Estimates, from a fitted model

Columns: ML-estimated volume per atom [Å³ per atom]; ML-estimated bulk modulus B [GPa]; ML-estimated Youngs modulus [GPa]; ML-estimated thermal conductivity k [W m⁻¹ K⁻¹]; ML-estimated enthalpy of formation ΔH_f [eV/atom]
Cd0.03Hg0.97Te | 34, 43.1, 37, 1.33, -0.17
Ag2GeTe2Se | 28, 40.5, 32, 0.321, -0.15
La3Ga4Br | 25, 67, 90, 5.8, -1.01
Sr2SbBiO6 | 14.6, 130, 140, 1.53, -2.28
TmBr2 | 30, 21.9, 31, 1.67, -1.90
Li2ZnSb | 18.2, 38.4, 67, 2.77, -0.52
trigonal Na2Ga6Si3Te14 (P-3m1) | 31, 25.2, 31, 0.97, -0.45
Na4Ba3F10 | 15.8, 51, 66, 2.42, -3.64
H8MoC2B2O3 | 9.4, 19.6, 32, 3.61, -0.79
Hg3PSe4F | 24, 33.1, 34, 0.433, -0.49
Rb3La4H3O8F | 16.6, 58, 68, 1.33, -2.76
Nb5S4 | 16.9, 142, 180, 10.9, -0.99
Yb5Ir4Al14 | 17.8, 115, 150, 12.7, -0.74
orthorhombic CsTiPO5 (Pna21) | 14.7, 80, 130, 1.93, -2.86
rhombohedral Cs8PbO6 (R-3) | 28, 27.2, 26, 0.62, -1.37
KSc2Tl2SF11 | 16.7, 28.6, 34, 0.74, -3.08
Cr2BAs3O12 | 12.2, 63, 110, 4.63, -1.84
monoclinic Bi2CoI6 (P21/c) | 38, 15.3, 20, 0.480, -0.34
Cu4Si6Pb6Cl2O21 | 14.5, 71, 90, 1.96, -2.05
OSn6N2F4 | 18.9, 34.4, 52, 1.59, -1.27
Se3Ge3Pd2 | 20, 75, 80, 4.09, -0.38
KRb4NaCe2F12 | 19.1, 37.2, 47, 1.10, -3.56
Lu2Ni2O5 | 11.2, 170, 200, 4.10, -2.65
SiNiO3 | 10.1, 141, 200, 7.1, -2.38